| Formula | Symmetry | Functional | Elastic constant (C44) [GPa] |
|---|---|---|---|
| triclinic Th3Nb14Ge3Rh9C4 | P1 | ML-r²SCAN | 78 |